Rough figures, taken from calculations and perturbed at random.

Within the approximate r2SCAN approximation, the segregation energy at the deepest site for Pd solute in Ru at 500 K takes the value -0.65 eV.
According to approximate r2SCAN, the segregation energy at the deepest site for Ir solute in Au at 700 K equals about 0.4 eV.
Method: approximate r2SCAN; property: segregation energy at the deepest site; structure: Pd solute in Ag at 450 K; value: about -0.5 eV.
With approximate r2SCAN, the segregation energy at the deepest site for Mn in Rh at 550 K is -0.1 eV.
Property: segregation energy at the deepest site; system: Pt solute in Co at 900 K; approximate r2SCAN value: about -1.17 eV.
Using approximate r2SCAN, we find that the segregation energy at the deepest site for Sn solute in Ag at 500 K is -0.21 eV.
What does approximate r2SCAN give for the segregation energy at the deepest site of Sr solute in Mo at 800 K? -2.55 eV.
The approximate r2SCAN result for the segregation energy at the deepest site of In solute in Au at 550 K is about -0.22 eV.
For the segregation energy at the deepest site of La solute in W at 850 K, approximate r2SCAN yields -3.62 eV.
For H solute in Ir at 550 K, we find the approximate r2SCAN segregation energy at the deepest site to be about -0.97 eV.
The segregation energy at the deepest site that approximate r2SCAN assigns to Sc solute in Pd at 900 K is about -0.09 eV.
For Re in Ag at 500 K, approximate r2SCAN gives the segregation energy at the deepest site as about 0.00 eV.
Applied to Ni solute in Ag at 800 K, approximate r2SCAN gives the segregation energy at the deepest site as about -0.6 eV.
For the segregation energy at the deepest site of H in Ni at 550 K, approximate r2SCAN yields 0.03 eV.
Using approximate r2SCAN, we find that the segregation energy at the deepest site for O solute in Pd at 750 K is about -1.1 eV.
The short answer is that the approximate r2SCAN segregation energy at the deepest site for Be solute in Cu at 400 K is -0.88 eV.
